Typical value at room temperature, ML-estimated melting point of CsSmF4: 1153 kelvins
Typical value at room temperature, ML-estimated bulk modulus B of WSi: 260 GPa